# ML estimates for known or invented materials (not first-principles results)

Formula, Symmetry, Case, Functional, "OH adsorption energy using the revised PBE functional of Hammer, Hansen and Nørskov [eV]"
Ti4BeCN2, Pm-3m, (111) surface, ML-RPBE, -2.01